Surrogate-model predictions

formula  theory  remark  result
Sc(0001) on Na2O(110) (antifluorite structure)  estimated r2SCAN+rVV10  this method failed a lab check: a work of adhesion's change between two substrates  interface separation energy 2.1 J m-2
HfSe3(001)/Sr3P2O8(0001) interface  estimated r2SCAN+rVV10  -  work of separation per unit area 0.3 J m-2
LaZn5(0001)/NbSb2(10-1) interface  estimated r2SCAN+rVV10  -  work of separation per unit area 1.8 J m-2
TaO2(110)/LuMg(110) interface  estimated r2SCAN+rVV10  -  work of separation per unit area 2.6 J m-2
MgTe(10-10)/Ga4GeO8(20-1) interface  estimated r2SCAN+rVV10  -  work of separation per unit area 0.8 J m-2
C2/c Ta6S(10-1) on P4/mmm CoPt(100)  estimated r2SCAN+rVV10  -  work of separation per unit area 4.6 J m-2
α-W(100)/Nb2B3(111) interface  estimated r2SCAN+rVV10  -  work of separation per unit area 5.2 J m-2
Fm-3m ThN(100) on Im-3m Ta(100)  estimated r2SCAN+rVV10  -  work of separation per unit area 2.8 J m-2